Rough figures, taken from calculations and perturbed at random

We ran approximate HSE06 hybrid DFT on an interstitial carbon atom next to a substitutional germanium dopant in diamond cubic silicon and found that its E_bind (neutral pair from neutral constituents, positive means attraction) is 0.35 eV. We ran approximate HSE06 hybrid DFT on nitrogen incorporated on the carbon sublattice next to boron incorporated on the carbon sublattice in 3C-silicon carbide and found that its E_bind (neutral pair from neutral constituents, positive means attraction) is 1.84 eV. We ran approximate HSE06 hybrid DFT on Al on Hf's site next to F on O's site in HfO2 in Pca21 and found that its E_bind (n-type limit, EF = Ec, positive means attraction) is 0.47 eV. We ran approximate HSE06 hybrid DFT on C on Al's site next to Hf on Al's site in alpha-Al2O3 in R-3c (remark: C_Al–Hf_Al(-3) has rearranged away from the named sites; the host may rearrange around C_Al–Hf_Al(-3); C_Al–Hf_Al(-4) can rearrange into a lower defect; C_Al–Hf_Al(-4) has rearranged away from the named sites; the host may rearrange around C_Al–Hf_Al(-4); C_Al–Hf_Al(-4) may not be converged) and found that its (4-/3-) charge transition level above the VBM is 6.28 eV. When B on Al's site next to Ca on Al's site in wurtzite AlN in P63mc is calculated with approximate HSE06 hybrid DFT, the (0/+) charge transition level above the VBM is 0.58 eV. When Nb on Zr's site next to Si on Zr's site in monoclinic ZrO2 in P21/c is calculated with approximate HSE06 hybrid DFT, the E_bind ((Nb_Zr–Si_Zr)²⁺ formed from Nb_Zr⁺ + Si_Zr⁺, positive means attraction) is -0.16 eV. When Co migration by the interstitial mechanism in GaP in F-43m (zinc-blende, charge +1, unpaired electrons: 2) is calculated with approximate r2SCAN meta-GGA, the barrier to long-range migration in three dimensions is 0.63 eV. We ran approximate HSE06 hybrid DFT on indium-vacancy-assisted migration of indium-site gallium in indium(III) phosphide (InP) in F-43m (zinc-blende, q=-3) and found that its barrier to long-range migration in three dimensions is 2.64 eV.